ML estimates for possibly hypothetical materials.

When the SrZr0.75Sn0.25O3–SrHf0.25Sn0.75O3 heterointerface, (001) orientation, at the in-plane lattice constant of NaSbO3 is calculated with an ML model of a dielectric-dependent hybrid with spin–orbit coupling (remark: this method failed a lab check), the conduction band discontinuity ΔE_c (positive if higher in the second layer) is -0.76 eV.